Machine-learning estimates, not calculations

N incorporated on the O sublattice paired with Na incorporated on the Si sublattice in α-quartz silica was studied in ML-HSE06 hybrid DFT, where its binding energy of the complex ((N_O–Na_Si)¹⁺ from N_O⁰ + Na_Si¹⁺, isolated defects minus complex) equals 3.99 eV.